Estimated by a model fitted to DFT

According to ML-predicted r2SCAN+rVV10, Ti$_{2}$GaC(0001) grown on SrMg$_{2}$N$_{2}$(0001) (remark: this method failed a lab check: work of separation) has a work of separation of 1.42 J/m².
At the ML-predicted r2SCAN+rVV10 level, P63/mmc NbSe2(0001) on R-3m As(0001) shows a work of separation of 0.39 J/m².